Rough figures, taken from calculations and perturbed at random

{"formula": "monoclinic Ga2O3", "case": "Ge on Ga's site next to Hf on Ga's site", "xc": "approximate HSE06", "remark": "at or just beyond a band edge in HSE06", "ε(+2/0) referenced to the valence band edge [eV]": 4.21}
{"formula": "monoclinic HfO2", "sg": "P21/c", "case": "W_Hf-Y_Hf complex", "xc": "approximate HSE06", "energy gain upon W_Hf(+2) + Y_Hf(-1) → W_Hf–Y_Hf(+1) [eV]": 0.67}
{"formula": "rutile (TiO2)", "case": "F on O's site next to F on O's site", "xc": "approximate HSE06", "remark": "sensitive to the host's soft mode", "+2/0 level relative to the VBM [eV]": 3.1}
{"formula": "wurtzite ZnO", "sg": "P63mc", "case": "Cl at an O site next to Sn in place of one Zn atom", "xc": "approximate HSE06", "binding energy (positive if they attract) (Fermi level at the valence band's top) [eV]": -1.17}
{"formula": "garnet Y3Al5O12", "case": "interstitial Li atom with charge +1", "xc": "approximate r2SCAN", "migration barrier (in all three dimensions) [eV]": 0.66}
{"formula": "cuprite Cu2O", "case": "Cl_i in the -1 charge state", "xc": "approximate r2SCAN", "remark": "The lowest form's or the saddle's largest moves, in the smaller cell and then in HSE06, add up to over 0.8 Å, so HSE06's value is less sure", "energy barrier for diffusion (excluding formation) (in all three dimensions) [eV]": 0.1}
{"formula": "InGaAs2", "sg": "P-4m2", "case": "argon migration by the interstitial mechanism, ordered zinc-blende, charge 0", "xc": "approximate r2SCAN", "remark": "In r2SCAN, at the highest saddle, a mostly filled level lies 0.19 eV above the host's conduction edge, so with that method's gap the defect may not hold this charge there", "migration enthalpy (within the (0 0 1) plane) [eV]": 1.2}
{"formula": "zinc-blende ZnTe", "case": "Cu substituting Zn and migrating via a Zn vacancy in the -2 charge state, unpaired electrons: 1", "xc": "approximate r2SCAN", "remark": "At the lowest form or the saddle a carrier is only weakly bound, and spreads over much of the supercell", "long-range migration barrier (in all three dimensions) [eV]": 1.23}